magnesium tungstate (MgWO₄) (#13)
functional: ML-r2SCAN
direction-averaged phonon thermal conductivity of the isotopically pure crystal at 300 K from the Boltzmann transport equation with r2SCAN: 7.3 W/(m·K)

amorphous Co67B26Hf7
functional: ML-r2SCAN
remark: a learned potential made the glass
E_form: -0.08 eV atom⁻¹

Cr₂GeO₁₀Te₂ (#14), V_Cr, growth conditions most conducive to defect formation
functional: ML-r²SCAN+rVV10 with HSE06 band edges
remark: further charges may be stable
E_form (EF at midgap): 3.97 eV

zinc-blende aluminum nitride, Nᵢ
functional: ML-r²SCAN+rVV10 with HSE06 band edges
remark: further charges may be stable
(0/-) acceptor level above the valence band: 3.12 eV